# Approximate values from a learned model for possibly hypothetical materials (not calculations)

When the thorium chromium germanide ThCr2Ge2 (R-3m, #166) is calculated with ML-PBEsol, the resistivity at 300 K is 91 μΩ cm.

We ran ML-PBEsol with spin–orbit coupling on the titanium manganese telluride Ti4MnTe5 (C2/m, #12) and found that its resistivity at 300 K is 170 μΩ cm.

We ran ML-r2SCAN on the samarium nickel phosphide SmNiP2 (P4/nmm, #129) and found that its resistivity at 300 K is 44 μΩ cm.

We ran ML-r2SCAN on intermetallic BaRh5Pt3 (P21/m, #11) and found that its resistivity at 300 K is 55 μΩ cm.

We ran ML-r2SCAN on Bi6Ru2Pt7Rh4W (P-1, #2) and found that its resistivity at 300 K is 64 μΩ cm.

When intermetallic BeVCr2Fe2 (I4/mmm, #139) is calculated with ML-PBEsol with spin–orbit coupling, the resistivity at 300 K is 34 μΩ cm.

When Ni4(PO4)3 (Imma) is calculated with ML-PBEsol, the resistivity at 300 K is 85 μΩ cm.

When Ti15Mn3Al6Mo5W7 (P1, #1) is calculated with ML-r2SCAN, the resistivity at 300 K is 105 μΩ cm.

We ran ML-PBEsol on NaPdGa2 (Fm-3m) and found that its resistivity at 300 K is 17 μΩ cm.

We ran ML-r2SCAN on intermetallic Sr5La3Al2Sn3 (P3, #143) and found that its resistivity at 300 K is 214 μΩ cm.

When Er2ThSc2N4 (Cm) is calculated with ML-r2SCAN, the resistivity at 300 K is 33 μΩ cm.

We ran ML-PBEsol on the platinum rhodium tungsten oxide PtRhWO6 (Pbcn, #60) and found that its resistivity at 300 K is 36 μΩ cm.

We ran ML-r2SCAN on Zr3TiIn2C2 (P3m1) and found that its resistivity at 300 K is 16 μΩ cm.

When the yttrium erbium silicide Y7Er7Si2 (I-4m2, #119) is calculated with ML-r2SCAN, the resistivity at 300 K is 217 μΩ cm.

When the calcium mercury antimonide Ca14HgSb9 (I4/mmm, #139) is calculated with ML-PBEsol with spin–orbit coupling, the resistivity at 300 K is 124 μΩ cm.

When the tantalum molybdenum carbide Ta4Mo3C8 (I4/mmm, #139) is calculated with ML-r2SCAN, the resistivity at 300 K is 45 μΩ cm.